# Predictions of a model fitted to DFT for known or invented materials (not simulated directly)

Fm-3m NdSe(100) on F-43m AlP(110)
functional: ML-r2SCAN+rVV10 with HSE06 band edges
remark: this method failed a lab check; 4f levels left out
n-type SBH: 0.66 eV